A fitted model's guesses (not simulated directly):

Crystal, Functional, Remark, Young's modulus [GPa]
amorphous Hf79Zr21 oxynitride with 34% N, ML-r2SCAN+rVV10, a learned potential made the glass, 161
melt-quenched amorphous Ge16Te25S59 (at.%), ML-r2SCAN+rVV10, a learned potential made the glass, 15.0
amorphous Fe36B34Ta30, ML-DFT-r2SCAN, a learned potential made the glass; the modulus is about 15% above a fully relaxed glass's, 221
"melt-quenched amorphous P2O5–La2O3 (69 mol% P2O5, 31 mol% La2O3)", ML-r2SCAN+rVV10, a learned potential made the glass, 54
amorphous Ge9S61Te30, ML-r2SCAN+rVV10, a learned potential made the glass, 14.9
melt-quenched amorphous Sb9Te91 (at.%), ML-r2SCAN+rVV10, a learned potential made the glass, 19.7
a-Fe61Ni28B11 (at.%), ML-DFT-r2SCAN, a learned potential made the glass; the modulus is about 15% above a fully relaxed glass's, 145
melt-quenched amorphous Zn10Si43Te47 (at.%), ML-r2SCAN+rVV10, a learned potential made the glass, 32.3
amorphous Si73B17Al10 oxynitride with 46% N, ML-r2SCAN+rVV10, a learned potential made the glass, 139
"melt-quenched amorphous Bi2O3–WO3–SnO2 (26.6 mol% Bi2O3, 48.1 mol% WO3, 25.3 mol% SnO2)", ML-r2SCAN+rVV10, a learned potential made the glass, 49.8
amorphous Fe68Bi28Ca4 oxynitride with 37% N, ML-r2SCAN+rVV10, a learned potential made the glass, 77
melt-quenched amorphous Al0.59Si0.41O1.58N0.08, ML-r2SCAN+rVV10, a learned potential made the glass, 116
"melt-quenched amorphous In2O3–Ga2O3–HfO2 (52.2 mol% In2O3, 21.7 mol% Ga2O3, 26.1 mol% HfO2)", ML-r2SCAN+rVV10, a learned potential made the glass, 115
melt-quenched amorphous In10Si11Te46S33 (at.%), ML-r2SCAN+rVV10, a learned potential made the glass, 20.3
"melt-quenched amorphous Ta2O5–La2O3–SiO2 (41.4 mol% Ta2O5, 38.7 mol% La2O3, 19.8 mol% SiO2)", ML-r2SCAN+rVV10, a learned potential made the glass, 83
"melt-quenched amorphous SnO2–SiO2–Ga2O3 (59.3 mol% SnO2, 34.9 mol% SiO2, 5.8 mol% Ga2O3)", ML-r2SCAN+rVV10, a learned potential made the glass, 94
melt-quenched amorphous Si18Te60S22 (at.%), ML-r2SCAN+rVV10, a learned potential made the glass, 16.3
"melt-quenched amorphous ZrO2–Al2O3 (85.7 mol% ZrO2, 14.3 mol% Al2O3)", ML-r2SCAN+rVV10, a learned potential made the glass, 143
melt-quenched amorphous Hf0.53Ga0.33La0.14O0.71N0.71, ML-r2SCAN+rVV10, a learned potential made the glass, 129
amorphous Ta69Hf18Ti13 oxide, ML-r2SCAN+rVV10, a learned potential made the glass, 101
amorphous Zr41Y25La23Ti11 oxide, ML-r2SCAN+rVV10, a learned potential made the glass, 114
"melt-quenched amorphous In2O3–SiO2–ZnO (55 mol% In2O3, 29.5 mol% SiO2, 15.5 mol% ZnO)", ML-r2SCAN+rVV10, a learned potential made the glass, 98
"melt-quenched amorphous SiO2–TiO2–Al2O3–ZrO2 (54.1 mol% SiO2, 29.8 mol% TiO2, 10.5 mol% Al2O3, 5.5 mol% ZrO2)", ML-r2SCAN+rVV10, a learned potential made the glass, 79
melt-quenched amorphous Si0.94Al0.06O1.69N0.19, ML-r2SCAN+rVV10, a learned potential made the glass, 86